Estimates, from a fitted model

# ML-estimated compression modulus [GPa]; ML-estimated Debye θ [K]; ML-estimated thermal conductivity k [W m⁻¹ K⁻¹]
Ga2(FeSi)3: 150, 550, 5.9
SrNd2Ga2O7: 150, 490, 2.9
CeRhSe: 90, 230, 2.2
Ti5SiSb2: 120, 350, 5.7
AgFe(RuO3)2: 190, 400, 3.5
Sb0.92Nb1.08Te1.75O1.19: 59, 210, 1.5
CaK2P2: 28, 280, 1.7
Ni13C17: 210, 560, 22
P63/mmc Y3O7Yb2: 140, 430, 5.2
Ni2SiPd2O6: 150, 430, 5.0
Rb2SeBr6: 16, 140, 0.56
Pmmn SnBrO: 25, 170, 1.9
KHgBr3: 17, 130, 0.36
BaNi1.6Co0.4As2: 69, 250, 13
Co3Se0.1C0.9: 230, 410, 7.7
PrIn7Pt2: 79, 200, 28